Estimated by a model fitted to DFT

[ML-r2SCAN+rVV10] Fm-3m TiN(100) on Fm-3m NdSe(100): interfacial work of separation = 1.19 J m⁻²
[ML-r2SCAN+rVV10] TmIn3(110) [Pm-3m] on top of Cu2SiS3(010) [Cc] (remark: this method failed a lab check: work of separation): interfacial work of separation = 1.27 J m⁻²
[ML-r2SCAN+rVV10] film of CuPd(110) on VSi-terminated V3Si(001) (remark: this method has passed no lab check, and failed one on pairs that react): interfacial work of separation = 4.25 J m⁻²
[ML-r2SCAN+rVV10] Mo(110) [Im-3m] on top of TaC(100) [Fm-3m]: interfacial work of separation = 3.77 J m⁻²
[ML-r2SCAN+rVV10] Fm-3m TaN(100) on I41/a BaAu2O4(101) (remark: this method failed a lab check: work of separation): interfacial work of separation = 1.81 J m⁻²
[ML-r2SCAN+rVV10] Pt(100) [Fm-3m] on top of Cs2TeBr6(111) [Fm-3m] (remark: this method failed a lab check: work of separation): interfacial work of separation = 0.71 J m⁻²
[ML-r2SCAN+rVV10] film of Ti(0001) on ZrSi(210) (remark: this method has passed no lab check, and failed one on pairs that react): interfacial work of separation = 3.78 J m⁻²
[ML-r2SCAN+rVV10] V3Ge(110) [Pm-3n] on top of Ta5B6(010) [Cmmm]: interfacial work of separation = 5.81 J m⁻²
[ML-r2SCAN+rVV10] LaRh2(100) [Fd-3m] on top of YScO3(100) [Pnma] (remark: this method failed a lab check: work of separation): interfacial work of separation = 1.66 J m⁻²
[ML-r2SCAN+rVV10] K(110) on BaWO4(001) (scheelite structure) (remark: this method failed a lab check: a work of adhesion's change between two substrates): interfacial work of separation = 0.46 J m⁻²
[ML-r2SCAN+rVV10] YSi2(103) [I41/amd] on top of CuScO2(10-10) [P63/mmc] (remark: this method failed a lab check: work of separation): interfacial work of separation = 0.89 J m⁻²
[ML-r2SCAN+rVV10] film of La(111) on baddeleyite-structured HfO2(111) (remark: this method failed a lab check: a work of adhesion's change between two substrates): interfacial work of separation = 1.67 J m⁻²